Estimates, from a fitted model

For each compound: ML-estimated band gap [eV]; ML-estimated θ_D [kelvin]; ML-estimated energy of formation [eV/atom]
Ho₁.₉₈Y₀.₀₂Ti₂O₇ = 3.64 525 -3.65
Dy1.94La0.06Zr2O7 (Fd-3m) = 4.84 516 -3.84
Na2CS3 = 3.55 249 -0.72
YbRuS₃ = 0.56 306 -1.26
POsS₀.₉Se₀.₁ = 1.34 481 -0.57
Hg₂GeSiP₄ = 1.46 301 -0.12
Rb₄Ag₉S₁₂As₄ = 2.17 163 -0.48
Cd₀.₃₅Mg₀.₁₅In₂.₂₅Ag₀.₂₅Te₄ = 0.78 161 -0.43
RbTaSe2O7 = 4.50 264 -1.83
RbGdCdS₃ = 3.42 212 -1.66
Tl₂Hg₃S₃.₄Se₀.₆ = 1.74 121 -0.28
Bi₀.₀₇Sb₀.₉₃SI = 1.81 148 -0.32
Cs₀.₂K₀.₈RbBi₈Se₁₃ = 0.59 154 -0.47
HfNiTe₂ = 0.27 192 -0.73
Sb₂Te₁.₄Se₁.₆ = 0.37 178 -0.20
tetragonal ZnCu₂Ge₂O₇ (P-42₁m) = 2.98 411 -1.55
LaBi₂S₄Cl = 1.41 225 -1.15
GaSb₀.₉₈P₀.₀₂ = 0.69 272 -0.22
tetragonal Tl₀.₉Sb₀.₈Ge₀.₂S₂ (I4/mcm) = 1.66 162 -0.36
Dy₃Cu₀.₈₅Tl₀.₁₅GeS₇ = 2.40 287 -1.63
Ca₀.₉La₀.₁SnO₃ = 4.65 550 -2.65
Na₂C₂Se₇ = 2.39 162 -0.22
Si14NiSn = 0.64 496 -0.03
Ba0.73Eu0.001ClI1.269 = 2.43 141 -1.98
Zn₈SO₇ = 2.89 405 -1.71
Tm₂Mo₀.₁₅W₄.₈₅O₁₃ = 0.91 396 -2.57
Bi₈S₂Te₇Se₃ = 0.29 167 -0.23
Nd₂MnSiTeO₅ = 2.44 323 -2.95
Tb₆MgSn₂Se₁₄ = 1.57 226 -1.61
MgSe6Ta2 = 0.59 198 -0.97
LaCa₂H₇Pd = 1.41 387 -0.64
BaLi₂GeO₀.₁S₃.₉ = 3.62 297 -1.49